Machine-learning estimates, not calculations

MgO [Fm-3m], Sr on Mg's site next to interstitial Cl by ML-predicted HSE06 (remark: shallow levels aren't counted) -> 0/-1 charge-state transition energy above the VBM 4.19 eV
wurtzite GaN [P63mc], N_i interstitial beside Hf substituting for Ga by ML-HSE06 (remark: shallow levels aren't counted) -> +1/0 ionization level above the VBM 1.7 eV
bulk 2H-MoS2, nearest-neighbour configuration of Hf at a site normally held by Mo and an extra S atom between lattice sites by surrogate HSE06 (remark: shallow levels aren't counted) -> (+1/0) level measured from the valence band maximum 0.12 eV
monoclinic ZrO2, Ga on Zr's site next to interstitial Be by ML-estimated HSE06 (remark: shallow levels aren't counted) -> -1/-2 thermodynamic level (from VBM) 5.18 eV
alpha-quartz SiO2, one Cu atom in an interstitial position paired with substitutional N on the O site at nearest-neighbour distance by ML-estimated HSE06 (remark: shallow levels aren't counted) -> ε(+1/0) referenced to the valence band edge 3.06 eV
m-HfO2, Cu_Hf substitutional defect directly beside the Li_Hf substitutional defect by estimated HSE06 (remark: shallow levels aren't counted) -> transition level above valence band (0/-1) 0.95 eV
alpha-Al2O3 [R-3c], P_Al-Zn_Al pair by ML-HSE06 (remark: shallow levels aren't counted) -> position of the -1/-3 level above the VBM 6.44 eV
β-Si3N4, single O atom replacing N adjacent to one Al atom in place of a host Si atom by ML-HSE06 (remark: shallow levels aren't counted) -> transition level above valence band (0/-2) 4.79 eV
wurtzite AlN [P63mc], As_Al-Mg_Al complex by surrogate HSE06 (remark: shallow levels aren't counted) -> -1/-3 ionization level above the VBM 5.45 eV
β-Ga2O3, Cl on O's site next to Mo on Ga's site by ML-HSE06 (remark: shallow levels aren't counted) -> E(+3/+2) − E_VBM 1.59 eV
HfZrO4 [Pc], boron in place of one zirconium atom paired with a hafnium vacancy, an ordered alloy by surrogate HSE06 (remark: shallow levels aren't counted) -> transition level above valence band (0/-1) 1.29 eV
ceria (CeO2) [Fm-3m], Ga_Ce-Be_i pair by ML-HSE06 (remark: shallow levels aren't counted) -> +1/-1 level relative to the VBM 3.02 eV
wurtzite ZnO, complex of P substituting for Zn and Zr in place of one Zn atom by ML-estimated HSE06 (remark: shallow levels aren't counted) -> thermodynamic +5/+3 level above the valence band 1.02 eV
4H-SiC, Cl on the Si site adjacent to vanadium at an interstitial site by surrogate HSE06 (remark: shallow levels aren't counted) -> transition level above valence band (0/-1) 2.6 eV
zircon, ZrSiO4, complex of one As atom in place of a host O atom and the Ge_Zr substitutional defect at nearest-neighbour separation by ML-HSE06 (remark: shallow levels aren't counted) -> transition level above valence band (+3/+1) 2 eV
zinc-blende SiGe [F-43m], Na_Ge-O_Ge complex, an ordered alloy by ML-HSE06 (remark: shallow levels aren't counted) -> 0/-1 level relative to the VBM 0.65 eV
hafnon, HfSiO4, Ba at a site normally held by Hf immediately neighbouring Y at a site normally held by Si by ML-HSE06 (remark: shallow levels aren't counted) -> ε(+1/0) above the valence band maximum 0.89 eV
rutile SnO2, Ta occupying one Sn site adjacent to one S atom in place of a host O atom by estimated HSE06 (remark: shallow levels aren't counted) -> transition level above valence band (+7/+5) 0.49 eV
ZB GaAs, F on As's site next to interstitial Mn by ML-estimated HSE06 (remark: shallow levels aren't counted) -> thermodynamic +1/0 level above the valence band 0.7 eV
quartz-type GeO2, Si in place of one Ge atom paired with an Y atom occupying a Ge site by estimated HSE06 (remark: shallow levels aren't counted) -> E(0/-1) − E_VBM 1.95 eV
ZnTe [F-43m], F on Te's site next to S on Te's site by ML-estimated HSE06 (remark: shallow levels aren't counted) -> ε(+1/-1) referenced to the valence band edge 1.55 eV
C [Fd-3m], B on C's site next to Si on C's site by estimated HSE06 (remark: shallow levels aren't counted) -> +1/0 charge-state transition energy above the VBM 0.29 eV